Learned estimates of DFT results for real and hypothetical materials.

Formula	Theory	Remark	Electron barrier [eV]
P63/mmc Ti2AlN(0001) on Fm-3m SrS(100)	ML-r2SCAN+rVV10 with HSE06 band edges	this method failed a lab check	0.08
Cmcm NiB(010) on I-43d Th3P4(100)	ML-r2SCAN+rVV10 with HSE06 band edges	this method failed a lab check	-0.03
monoclinic ZnGeO3 (110) covered by cubic Ir (111)	ML-r2SCAN+rVV10 with HSE06 band edges	this method failed a lab check	1.00
cubic GaP (111)B covered by tetragonal TiAlN2 (001) [rock salt (100)]	ML-r2SCAN+rVV10 with HSE06 band edges	this method failed a lab check	1.07
rhombohedral B6As (01-12) covered by orthorhombic SrRuO3 (100)	ML-r2SCAN+rVV10 with HSE06 band edges	this method failed a lab check	2.04
I4/mcm CuAl2(110) on P63/mmc LiNbO2(0001)	ML-r2SCAN+rVV10 with HSE06 band edges	this method failed a lab check	2.18
Pm-3m LaPd3(100) on C2/c YNbO4(010)	ML-r2SCAN+rVV10 with HSE06 band edges	this method failed a lab check	0.73
orthorhombic In4Se3 (010) covered by pyrite-type PdSb2 (100)	ML-r2SCAN+rVV10 with HSE06 band edges	this method failed a lab check	0.40
P63/mmc Ta3AlC2(0001) on Fm-3m LiCl(100)	ML-r2SCAN+rVV10 with HSE06 band edges	this method failed a lab check	2.81
rock-salt LiF (100) covered by α-Pt2Si (112)	ML-r2SCAN+rVV10 with HSE06 band edges	this method failed a lab check	5.58
monoclinic Ga4GeO8 (20-1) covered by fcc Pb (111)	ML-r2SCAN+rVV10 with HSE06 band edges	this method failed a lab check	-0.21
Pnma ZrPtGe(001) on I4122 CdAs2(110), fit 2	ML-r2SCAN+rVV10 with HSE06 band edges	this method failed a lab check	0.11
tetragonal AgYTe2 (001) covered by hexagonal TaSi2 (0001)	ML-r2SCAN+rVV10 with HSE06 band edges	this method failed a lab check	0.54
orthorhombic MoO3 (100) covered by anti-ThCr2Si2-type Gd2BiO2 (103)	ML-r2SCAN+rVV10 with HSE06 band edges	this method failed a lab check; 4f levels left out	0.29
monoclinic Ga4GeO8 (001) covered by C15 PrMg2 (100)	ML-r2SCAN+rVV10 with HSE06 band edges	this method failed a lab check; 4f levels left out	0.12
trigonal SiO2 (01-11) covered by tetragonal Nb5Se4 (100)	ML-r2SCAN+rVV10 with HSE06 band edges	this method failed a lab check	3.06